# Estimates from a network trained on simulations for real and hypothetical materials (not calculations)

| Compound | Space group | Case | Theory | Ionization potential [eV] |
|---|---|---|---|---|
| Ba₂TeS(21-34) surface | R-3m, #166 | from the bulk band edges | ML-r2SCAN+rVV10 | 4.45 |
| cesium palladium carbide Cs₂PdC₂ | P-3m1, #164 | (21-30) face, from the bulk band edges | ML-r²SCAN | 2.58 |
| BiTaO4 | I41/a | (001) surface, from the bulk band edges | ML-HSE | 7.78 |
| Bi₂TeSe₂(2 0 1) surface | C2/m, #12 | from the bulk band edges | ML-r2SCAN+rVV10 | 5.31 |
| BaP₂O₆(0 2 1) surface | C2/c, #15 | from the bulk band edges | ML-HSE | 8.94 |
| Sr₂BaTeO₆(1 0 -1) surface | P2₁/c, #14 | from the bulk band edges | ML-r²SCAN | 5.48 |
| yttrium magnesium titanium sulfide Y₃Mg₂TiS₈ | R-3m, #166 | (0001) face, from the bulk band edges | ML-r²SCAN | 4.45 |
| sodium gold sulfide NaAu₃₁S₁₆ | R-3m, #166 | (20-25) face, from the bulk band edges | ML-HSE | 6.47 |
| lithium calcium cerium sulfide Li₂CaCeS₄ | P2/m, #10 | (1 2 0) face, from the bulk band edges | ML-r2SCAN+rVV10 | 5.61 |
| potassium magnesium selenide K₆MgSe₄ | P6₃mc, #186 | (11-20) face, from the bulk band edges | ML-HSE | 3.45 |
| lanthanum calcium ruthenium oxide La₂CaRuO₆ | R-3, #148 | (0001) face, from the bulk band edges | ML-r²SCAN | 2.17 |
| TiC4O10 | P-1 | (001) surface, from the bulk band edges | ML-HSE | 9.19 |
| AlTiW2O8 | P-1 | (011) surface, from the bulk band edges | ML-HSE | 5.76 |
| CdZnCr(PO₄)₂(-1 1 1) surface | P-1, #2 | from the bulk band edges | ML-r2SCAN+U | 5.22 |
| CsK₂Rb₃Y₂F₁₂(-1 1 1) surface | P1, #1 | from the bulk band edges | ML-r²SCAN | 7.19 |
| (H₃O)HgCl₃(1 0 1) surface | Pnma, #62 | from the bulk band edges | ML-HSE | 8.07 |
| NaBrF4 | Fm-3m | (110) surface, from the bulk band edges | ML-r²SCAN | 7.80 |
| CdSnAsP(0 0 1) surface | I2₁2₁2₁, #24 | from the bulk band edges | ML-r²SCAN | 5.12 |
| Ga2ZrO5 | Cmcm | (100) surface, from the bulk band edges | ML-r²SCAN | 6.75 |
| E-type Gd₂Si₂O₇(0 0 1) surface | Pnma, #62 | from the bulk band edges | ML-HSE | 7.83 |
| NH₄K₅Zn₄Sn₅Se₁₇(0 0 1) surface | I-4m2, #119 | from the bulk band edges | ML-HSE | 4.94 |
| ZnGeF₆(0001) surface | R-3, #148 | from the bulk band edges | ML-r²SCAN | 11.05 |
| thallium aluminum antimonide TlAlSb₂ | I-42d, #122 | (1 1 0) face, from the bulk band edges | ML-r2SCAN+rVV10 | 4.69 |
| K2Sn6O13 | C2/m | (010) surface, from the bulk band edges | ML-HSE | 7.54 |